Formula, Space group, System, Functional, Remark, Result
Ir (111)/B-terminated ReB2 (0001) interface, -, -, ML-r2SCAN+rVV10, this method failed a lab check, work of separation 3.5 J/m²
Mg2CdV2O8, P21/c, temperature: 300, ML-DFT-r2SCAN, -, mean κ_lat at 300 K with no phonon–isotope scattering (r2SCAN phonon BTE) 1.6 W m-1 K-1
crystalline OsPt on amorphous Al2O3 with 4.5 O/nm² between them, -, -, ML-DFT-r2SCAN, a learned potential made the glass, rigid work of separation 1.5 J/m²
Ta3CoP2, Immm, -, ML-DFT-PBEsol, -, ρ(300 K) 55 uOhm cm